ML estimates for real and hypothetical materials.

Calculations on amorphous Nb₀.₃₆Hf₀.₃₃La₀.₃₁O₂.₀₂₅ with ML-r²SCAN+rVV10 (remark: a learned potential made the glass) yield a mass density ρm of 6.58 g/cc. Calculations on Mg₄Pa₂O₉ (space group P3̄c1) with ML-DFT-HSE06 yield a high-frequency dielectric constant of 3.62. Calculations on amorphous Sn86Si14 oxide with ML-r²SCAN+rVV10 (remark: a learned potential made the glass) yield a mass density ρm of 5.97 g/cc. With ML-r²SCAN+U, we obtain for WAs2O7 (space group Fmmm) a formation energy per atom of -1.54 eV per atom.